Rough figures, taken from calculations and perturbed at random

When Al on Zr's site next to Cl on O's site in monoclinic ZrO2 is calculated with approximate HSE06 (remark: the host may rearrange around Al_Zr–Cl_O(+4); the host may rearrange around Al_Zr(+1); the host may rearrange around Cl_O(+3)), the binding energy of the pair in charge state +4 is 1.68 eV.
When Li on the Zn sublattice as a nearest neighbour of the Li-on-Zn substitution in wurtzite ZnO (space group P63mc) is calculated with approximate HSE06 (remark: a level of Li_Zn(0) may be missing; Li_Zn probably holds its hole too weakly here), the energy gain upon Li_Zn(-1) + Li_Zn(0) → Li_Zn–Li_Zn(-1) is 0.26 eV.
When scandium on the aluminum site paired with the nitrogen vacancy in wurtzite AlN is calculated with approximate HSE06, the binding energy (attraction positive) for Sc_Al(0) + v_N(-1) → Sc_Al–v_N(-1) is 1.73 eV.
When N occupying one C site in the first coordination shell of As on the Si sublattice in 4H-SiC (space group P63mc) is calculated with approximate HSE06, the fixed-charge binding energy for As_Si(+1) + N_C(+1) → As_Si–N_C(+2) is -1.16 eV.
We ran approximate HSE06 on the C_N-Ca_Ga complex in wurtzite GaN and found that its binding energy when E_F lies at the conduction band's bottom is -1.77 eV.
We ran approximate HSE06 on Ga replacing a Hf atom beside an Al atom occupying a Hf site in HfZrO4 (space group Pc) (an ordered alloy) and found that its binding energy (positive if they attract) (Fermi level at mid-gap) is 0.08 eV.
We ran approximate HSE06 on an extra F atom between lattice sites next to substitutional Ba on the Hf site in baddeleyite-type HfO2 (remark: Ba_Hf–F_i can rearrange into a lower defect; the host may rearrange around Ba_Hf(+1); a lower state of Ba_Hf(+1) may be missing; F_i(+1) can rearrange into a lower defect; F_i can rearrange into a lower defect) and found that its binding energy with the Fermi level at the host's own trapped hole's level is 0.19 eV.
When Hf on the Ga sublattice directly beside S substituting for O in β-Ga2O3 (space group C2/m) is calculated with approximate HSE06, the E_B (neutral) is -0.36 eV.
We ran approximate HSE06 on the Zn_Ga substitutional defect directly beside substitutional Cd on the Ga site in zinc-blende GaP and found that its binding energy (positive if they attract) (between neutral defects) is 0.26 eV.
When one C atom in place of a host Al atom in the first coordination shell of C occupying one O site in α-Al2O3 (space group R-3c) is calculated with approximate HSE06 (remark: C_Al–C_O(+5) may not be converged; the host may rearrange around C_Al–C_O(+5); C_O(+4) may not be converged; a level of C_Al–C_O may be missing), the binding energy (positive if they attract) (C_Al(+1) + C_O(+4) → C_Al–C_O(+5)) is 2.67 eV.
When N on B's site next to O on N's site in h-BN (space group P63/mmc) is calculated with approximate HSE06, the E_B (neutral) is 3.9 eV.
When the nearest-neighbour configuration of a single Mg atom replacing Si and substitutional Hf on the Si site in α-quartz SiO2 is calculated with approximate HSE06, the binding energy (positive if they attract) (Hf_Si(0) + Mg_Si(-1) → Hf_Si–Mg_Si(-1)) is 0.74 eV.
When the C_As-Zn_Ga pair in cubic GaAs is calculated with approximate HSE06, the binding energy (positive if they attract) (C_As(-1) + Zn_Ga(-1) → C_As–Zn_Ga(-2)) is -0.44 eV.
When Sn on Si's site next to interstitial Li in diamond cubic Si (space group Fd-3m) is calculated with approximate HSE06, the binding energy with pair and constituents neutral is 0.36 eV.
When B substituting for Si paired with one H atom in an interstitial position at nearest-neighbour distance in SiGe, ordered as zinc blende (the real alloy is random) is calculated with approximate HSE06 (remark: B_Si–H_i(0) can rearrange into a lower defect; B_Si(-1) can rearrange into a lower defect), the binding energy of the 0 complex is 0.86 eV.
We ran approximate HSE06 on the Mg_Si-Ti_Si complex in β-Si3N4 (space group P63/m) and found that its binding energy of the complex formed via Mg_Si(-2) + Ti_Si(0) → Mg_Si–Ti_Si(-2) is 0.25 eV.